Crystal	Symmetry	Case	Functional	Remark	Result
YGaAs₂	Pmc2₁, no. 26	hydrogen interstitial defect	an ML model of the study of a defect (r2SCAN+rVV10, against HSE06's band edges)	further charges may be stable	ΔHf of the defect at EF = E_VBM + Eg/2 in its most favorable growth limit 1.16 eV
Ba₂AgInO₄	P4/mmm, no. 123	silver-site erbium, in the growth that favours it most	ML-r2SCAN with HSE06 band edges	further charges may be stable	defect formation enthalpy with the Fermi energy at midgap 3.13 eV
NaNi₂IO₆	R3, no. 146	oxygen self-interstitial, in the growth that favours it most	ML-r2SCAN with HSE06 band edges	further charges may be stable	defect formation enthalpy with the Fermi energy at midgap 3.08 eV
strontium tungsten oxide (SrWO₄)	P4/nbm, no. 125	strontium-site sodium, in the growth that favours it most	ML-r2SCAN with HSE06 band edges	further charges may be stable	defect formation enthalpy with the Fermi energy at midgap 0.49 eV
Sr2CaWO6	P21/c	Rb on Sr's site, in the growth that favours it most	ML-r2SCAN with HSE06 band edges	further charges may be stable	defect formation enthalpy with the Fermi energy at midgap 0.49 eV
Rb₂CaS₇	P-42₁m, no. 113	sulfur-site nitrogen, in the growth that favours it most	ML-r2SCAN+rVV10 with HSE06 band edges	further charges may be stable	defect formation enthalpy with the Fermi energy at midgap 2.91 eV
Co₂HgGeSe₄	I-42m, no. 121	germanium-site rhodium, in the growth that favours it most	ML-r2SCAN with HSE06 band edges	further charges may be stable	defect formation enthalpy with the Fermi energy at midgap 1.73 eV
SrMg₂O₃	Immm, no. 71	oxygen self-interstitial, in the growth that favours it most	ML-r2SCAN with HSE06 band edges	further charges may be stable	defect formation enthalpy with the Fermi energy at midgap 1.81 eV
Cd₄OS₃	Pmn2₁, no. 31	oxygen-site fluorine	an ML model of the study of a defect (r2SCAN, against HSE06's band edges, with one trapped carrier's self-interaction removed)	further charges may be stable	ΔHf of the defect at EF = E_VBM + Eg/2 in its most favorable growth limit -0.43 eV
Tl₃Sn₂ClF₆	R-3c, no. 167	thallium monovacancy, in the growth that favours it most	ML-r2SCAN with HSE06 band edges	further charges may be stable	defect formation enthalpy with the Fermi energy at midgap 0.25 eV
ScSbTe₃	Pnma, no. 62	tellurium-site fluorine, in the growth that favours it most	ML-r2SCAN+rVV10 with HSE06 band edges	further charges may be stable	defect formation enthalpy with the Fermi energy at midgap 1.30 eV
magnesium zirconium trioxide (MgZrO₃)	R3c, no. 161	arsenic interstitial defect	an ML model of the study of a defect (r2SCAN, against HSE06's band edges)	further charges may be stable	ΔHf of the defect at EF = E_VBM + Eg/2 in its most favorable growth limit 4.67 eV
LiHg₂BS₄	I-42m, no. 121	boron monovacancy, in the growth that favours it most	ML-r2SCAN with HSE06 band edges	further charges may be stable	defect formation enthalpy with the Fermi energy at midgap 1.86 eV
LaCuS₂	P2₁/c, no. 14	hydrogen interstitial defect, in the growth that favours it most	ML-r2SCAN with HSE06 band edges	further charges may be stable	defect formation enthalpy with the Fermi energy at midgap 1.66 eV
alpha-cuprous tetrachloroaluminate	-	aluminum-site silicon, in the growth that favours it most	ML-r2SCAN with HSE06 band edges	further charges may be stable	defect formation enthalpy with the Fermi energy at midgap 1.91 eV
Ag₂Al₂SeS₃	C2, no. 5	hydrogen interstitial defect, in the growth that favours it most	ML-r2SCAN with HSE06 band edges	further charges may be stable	defect formation enthalpy with the Fermi energy at midgap 1.67 eV